Neural-network predictions for real and hypothetical materials (not calculations)

- glassy W61Al15Mo13Ta11: ML-r2SCAN (remark: a learned potential made the glass; the modulus is about 15% above a fully relaxed glass's) modulus of elasticity 203 GPa
- RbPb4LaSe6 (I41/amd), (100) surface: ML-r²SCAN+rVV10 valence band maximum below the vacuum level 4.55 eV
- beta-barium hexafluorozirconate, O atom occupying a F lattice site: ML-r²SCAN with HSE06 band edges (remark: further charges may be stable) (0/-1) thermodynamic transition level above the valence band edge 3.69 eV
- Cu2Pt3Ti (R-3, No. 148): ML-r2SCAN heat of formation -0.58 eV per atom